Crystal	Symmetry	Functional	B0 [GPa]
SrZnBr4	I4/mcm	ML-r2SCAN+rVV10	28
CuSb2SmZn	P3m1, trigonal	ML-r2SCAN+U	67
strontium dioxide (SrO2)	I4/m, tetragonal	ML-r2SCAN+rVV10	83
HfMgN4Nb2	Pmma, orthorhombic	ML-r2SCAN meta-GGA	277
As2GaGeLiSi4	R3m, rhombohedral	ML-r2SCAN+rVV10	61
Li2MgZnP2	I-42d	ML-r2SCAN meta-GGA	62
Co2Fe9Ho6Rh	Cm, monoclinic	ML-r2SCAN meta-GGA	104
La24Nb2O41	P222, orthorhombic	ML-GGA-PBEsol	115
Hf4In2Zn	Cmmm, orthorhombic	ML-r2SCAN meta-GGA	107
Ga2LaPtZn	Imm2, orthorhombic	ML-r2SCAN meta-GGA	98
O7Sc2Sn2	Fd-3m, cubic	ML-r2SCAN meta-GGA	200
CoCrF5	C2/c, monoclinic	ML-r2SCAN+U	83